Estimated by a model fitted to DFT

| Formula | Method | Remark | Work of separation [J/m2] |
|---|---|---|---|
| P6_3/mcm Zr5Si3 (0001)/Cmcm Pd3Te2 (110) | ML-predicted r²SCAN+rVV10 | - | 3.76 |
| Pnma HfSi (001)/P-3m1 SrMg2As2 (0001) | ML-predicted r²SCAN+rVV10 | this method failed a lab check: work of separation | 1.37 |
| Pnma NiGe (011)/Cmcm NbB (001) | ML-predicted r²SCAN+rVV10 | - | 3.34 |
| Pbcn AlTaO4 (010)/F-43m CdTe (100) | ML-predicted r²SCAN+rVV10 | - | 0.55 |
| P63/m Ti3Se4(10-10) on P-3m1 PtSe2(0001) | ML-predicted r²SCAN+rVV10 | - | 0.93 |
| Pm-3m SrTl (100)/Im-3m Cr (110) | ML-predicted r²SCAN+rVV10 | - | 2.32 |
| F-43m LiAlGe (110)/Pm-3m K3OI (110) | ML-predicted r²SCAN+rVV10 | - | 0.48 |
| P-3m1 AgScSe2 (10-12)/R-3m LaCuO2 (01-12) | ML-predicted r²SCAN+rVV10 | - | 0.95 |
| I-42d CuInS2 (101)/P2_1/c LaVO4 (011) | ML-predicted r²SCAN+rVV10 | - | 0.64 |
| Pa-3 PtAs2(110) on F-43m SiC(110) | ML-predicted r²SCAN+rVV10 | - | 3.09 |
| Sr (111)/MgB2 (10−11) | ML-predicted r²SCAN+rVV10 | this method has passed no lab check, and failed one on pairs that react | 1.54 |
| Cmcm HfSi2(010) on Fdd2 Ag2O3(010) | ML-predicted r²SCAN+rVV10 | this method failed a lab check: work of separation | 9.98 |
| Fd-3m Ti2C (111)/F-43m ZnTe (110) | ML-predicted r²SCAN+rVV10 | this method failed a lab check: work of separation | 2.4 |
| P-3m1 Ta2C (01-11)/P6_3/mmc Ta2GaC (0001) | ML-predicted r²SCAN+rVV10 | - | 5.25 |
| Pm-3m ThRh3(110) on I4/mmm MoSi2(110) | ML-predicted r²SCAN+rVV10 | - | 4.74 |
| Pm-3m ScPt3 (111)/P6_3mc AlN (11-20) | ML-predicted r²SCAN+rVV10 | this method failed a lab check: work of separation | 2.45 |
| K (110)/NaTaO3 (120) | ML-predicted r²SCAN+rVV10 | this method failed a lab check: a work of adhesion's change between two substrates | 0.78 |
| Cd (0001)/YOF (0001) | ML-predicted r²SCAN+rVV10 | this method failed a lab check: a work of adhesion's change between two substrates | 0.38 |
| P6/mmm LaZn5(11-21) on Im-3m V(110) | ML-predicted r²SCAN+rVV10 | - | 3.21 |
| I4/mcm CoSn2 (101)/P-1 HfZrO4 (101) [baddeleyite (-101)] | ML-predicted r²SCAN+rVV10 | this method failed a lab check: work of separation | 0.68 |
| R-3m PtCoO2 (01-12)/F-43m ScNiSb (110) | ML-predicted r²SCAN+rVV10 | this method failed a lab check: work of separation | 2.95 |
| P6/mmm YB2 (10-11)/Fm-3m LaMg3 (111) | ML-predicted r²SCAN+rVV10 | - | 2.25 |
| Fd-3m SrPd2 (111)/R-3m AgScO2 (0001) | ML-predicted r²SCAN+rVV10 | this method failed a lab check: work of separation | 3.35 |
| Fm-3m Fe3Al(100) on P43212 Cu2S(101) | ML-predicted r²SCAN+rVV10 | this method failed a lab check: work of separation | 2.7 |
| Pm-3m FeRh (110)/I-42d CuAlTe2 (001) | ML-predicted r²SCAN+rVV10 | this method failed a lab check: work of separation | 1.56 |
| Pnma IrGe (101)/Fm-3m Ag (110) | ML-predicted r²SCAN+rVV10 | - | 2.19 |
| R-3 SbI3 (0001)/R-3m UO2F2 (0001) | ML-predicted r²SCAN+rVV10 | - | 0.2 |
| Pm-3m Pd3Sn(110) on C2/m Nb2Se(100) | ML-predicted r²SCAN+rVV10 | - | 2.55 |
| I4_1md TaAs (103)/Pm-3m VRh3 (110) | ML-predicted r²SCAN+rVV10 | - | 3.51 |
| Ni (001)/Al2SiO5 (001) | ML-predicted r²SCAN+rVV10 | this method failed a lab check: a work of adhesion's change between two substrates | 1.2 |
| Cmcm YSi (111)/P6_3/mmc Ti (10-11) | ML-predicted r²SCAN+rVV10 | - | 3.16 |
| Ag (001)/LaInO3 (001) | ML-predicted r²SCAN+rVV10 | this method failed a lab check: a work of adhesion's change between two substrates | 1 |